Values estimated by a neural network for known or invented materials

Calculations on TiZn on amorphous SiO2 with ML-r²SCAN (remark: a learned potential made the glass; this method failed a lab check) yield an effective workfunction Φ_eff of 4.0 eV.

With ML-r²SCAN, we obtain for the a-ZrO2–ZrMg interface, with 4.5 interfacial O atoms per nm² (remark: a learned potential made the glass; this method failed a lab check) an effective workfunction Φ_eff of 3.5 eV.

Calculations on the a-HfSiO4–crystalline TaP interface, with 4.5 interfacial O atoms per nm² with ML-r²SCAN (remark: a learned potential made the glass; this method failed a lab check) yield an effective workfunction Φ_eff of 5.2 eV.

With ML-r²SCAN, we obtain for the a-Al2O3–IrSi3 interface, with 4.5 interfacial O atoms per nm² (remark: a learned potential made the glass; this method failed a lab check) an effective workfunction Φ_eff of 4.2 eV.